Machine-learning estimates, not calculations

With surrogate HSE06, we obtain for Cd on Si's site next to interstitial Co in hafnon, HfSiO4 a binding energy (positive if they attract) (Fermi level at the valence band's top) of 0.27 eV. Calculations on phosphorus at an oxygen site beside carbon at an oxygen site in α-quartz SiO2 (P3221) with surrogate HSE06 yield a fixed-charge binding energy (q = -3) of -0.62 eV. Calculations on boron in place of one hafnium atom next to an iron atom at an interstitial site in monoclinic HfO2 with ML-HSE06 yield a binding energy, neutral complex from neutral partners of 4.35 eV. Calculations on Sn occupying one Al site directly beside the V_N defect in wurtzite AlN with estimated HSE06 yield an energy lowering upon pairing, Sn_Al(+1) + v_N(0) → Sn_Al–v_N(+1) of 1.78 eV. Calculations on a single P atom replacing O with one Al atom in an interstitial position as its nearest neighbour in α-Al2O3 with estimated HSE06 yield a reaction energy gain for P_O(0) + Al_i(+3) → P_O–Al_i(+3) of 0.98 eV. Calculations on a complex of oxygen replacing a carbon atom and selenium substituting for silicon in 4H-SiC with ML-predicted HSE06 yield a complex binding energy for total charge +2 of 2.27 eV. Calculations on Cu on Zr's site next to La on Hf's site in HfZrO4 (Pc) (an ordered alloy) with estimated HSE06 yield an energy released by the reaction Cu_Zr(-3) + La_Hf(-1) → Cu_Zr–La_Hf(-4) of -0.06 eV. With ML-HSE06, we obtain for a Li atom occupying a Si site next to Ti replacing a Si atom in β-Si3N4 a reaction energy gain for Li_Si(-1) + Ti_Si(0) → Li_Si–Ti_Si(-1) of 0.57 eV. With ML-predicted HSE06, we obtain for an interstitial hydrogen atom next to an interstitial vanadium atom in α-BeO an E_bind (H(i)^- + vanadium(i)^- ⇌ (H(i)–vanadium(i))^2-, > 0 is attractive) of 0.42 eV. With ML-HSE06, we obtain for Hf substituting for Zr beside an As_O substitution in monoclinic ZrO2 an energy released by the reaction As_O(+2) + Hf_Zr(0) → As_O–Hf_Zr(+2) of 0.09 eV. With ML-estimated HSE06, we obtain for the 1NN complex of N substituting for Se with the F_Se substitutional defect in bulk 2H-WSe2 a binding energy with the Fermi level at the conduction band's bottom of 0.33 eV. With ML-predicted HSE06, we obtain for La on the Ga sublattice directly beside substitutional Cd on the Zn site in InGaZnO4 (P2/m) (an ordered alloy) a fixed-charge binding energy for Cd_Zn(0) + La_Ga(0) → Cd_Zn–La_Ga(0) of 0.06 eV. With ML-estimated HSE06, we obtain for O on Zn's site next to interstitial H in wurtzite ZnO a pair binding energy (O_Zn(-2) + H_i(+1) → O_Zn–H_i(-1)) of 2.9 eV. With ML-predicted HSE06, we obtain for the S_Si-Cu_i pair in silicon a binding energy (attraction positive) for S_Si(0) + Cu_i(0) → S_Si–Cu_i(0) of 1.14 eV. Calculations on the Al monovacancy and substitutional C on the Al site on neighbouring sites in rhombohedral LaAlO3 (R-3c) with ML-predicted HSE06 yield a fixed-charge binding energy for C_Al(+1) + v_Al(-3) → C_Al–v_Al(-2) of 0.97 eV. With estimated HSE06, we obtain for a complex of a single Na atom replacing Ga and the Li_i defect at nearest-neighbour separation in wurtzite GaN a binding energy (positive if they attract) (between neutral defects) of 3.53 eV. Calculations on an extra N atom between lattice sites next to a vacancy left by a missing Ge atom in germanium with ML-estimated HSE06 yield a binding energy (positive if they attract) (v_Ge(-1) + N_i(+1) → v_Ge–N_i(0)) of 2.21 eV. With ML-predicted HSE06, we obtain for a nearest-neighbor pair of a Be interstitial and Ti on the Ca site in fluorite CaF2 a binding energy (positive if they attract) (Ti_Ca(+2) + Be_i(+2) → Ti_Ca–Be_i(+4)) of -1 eV. Calculations on the Na interstitial and Se occupying one O site side by side in ceria (CeO2) (Fm-3m) with ML-estimated HSE06 yield a reaction energy gain for Se_O(+6) + Na_i(+1) → Se_O–Na_i(+7) of -0.47 eV. With surrogate HSE06, we obtain for the Al_Ti-Mn_Ti complex in anatase TiO2 (I41/amd) a complex binding energy, Al_Ti(-1) + Mn_Ti(+3) → Al_Ti–Mn_Ti(+2) of 0.43 eV. Calculations on Be substituting for Y paired with substitutional Si on the Y sublattice in cubic Y2O3 (Ia-3) with ML-predicted HSE06 yield a neutral binding energy of 4.61 eV. Calculations on a nearest-neighbor pair of Y in place of one Zn atom and P at a S site in zinc-blende ZnS with ML-estimated HSE06 yield a binding energy (positive if they attract) (P_S(-1) + Y_Zn(+1) → P_S–Y_Zn(0)) of 0.7 eV. Calculations on the nearest-neighbour pair of the Si_Sr substitutional defect and Ti at a site normally held by Sr in tetragonal SrTiO3 (I4/mcm) with estimated HSE06 yield a complex binding energy for total charge 0 of 0.28 eV. Calculations on interstitial Co and the S_As substitutional defect on neighbouring sites in CuAu-I ordered InGaAs2 (an ordered alloy) with surrogate HSE06 yield a binding energy (positive if they attract) (Fermi level at the conduction band's bottom) of -0.19 eV. Calculations on N on Se's site next to Ni on Zn's site in zinc-blende ZnSe with ML-estimated HSE06 yield a binding energy (positive if they attract) (N_Se(-1) + Ni_Zn(0) → N_Se–Ni_Zn(-1)) of 0.22 eV. Calculations on the F_As-Ge_Ga pair in cubic GaAs with ML-HSE06 yield a neutral binding energy of 0.84 eV. Calculations on Mg on Sn's site next to Na on Sn's site in tetragonal rutile SnO2 with estimated HSE06 yield a binding energy (positive if they attract) (Fermi level at the valence band's top) of 1.42 eV. Calculations on the W vacancy beside a Re atom occupying a W site in 2H-WS2 (P63/mmc) with ML-HSE06 yield a E_B (neutral) of 1.45 eV. With ML-predicted HSE06, we obtain for Si on As's site next to interstitial N in cubic BAs (F-43m) a binding energy when E_F lies at mid-gap of 0.37 eV. Calculations on a complex of Mn replacing an In atom and a F_i interstitial in bixbyite In2O3 with ML-predicted HSE06 yield a binding energy (positive if they attract) (between neutral defects) of 1.09 eV. With estimated HSE06, we obtain for the Zr_Ga-C_i complex in β-Ga2O3 a pair binding energy for a Fermi level at mid-gap of -0.67 eV.